Machine-learning estimates, not calculations

Q: What does surrogate HSE06 give for substitutional Zr on the Al site with the Al_i defect as its nearest neighbour in 2H-AlN (remark: shallow levels aren't counted)?
A: The +1/0 level relative to the VBM is 4.41 eV.

Task: estimate the ML-estimated HSE06 result for a complex of Al substituting for Hf and an extra, interstitial Be atom in monoclinic HfO2 (space group P21/c) (remark: shallow levels aren't counted).
Answer: energy of the +2/+1 transition above the valence band top 0.16 eV

Q: What does ML-predicted HSE06 give for Cl on O's site next to interstitial O in α-Al2O3 (remark: shallow levels aren't counted)?
A: The transition level above valence band (+2/+1) is 0.76 eV.

Task: estimate the surrogate HSE06 result for Au on the Si site next to a Sn atom occupying a Si site in silicon (remark: shallow levels aren't counted).
Answer: ε(0/-1) − E_V 0.67 eV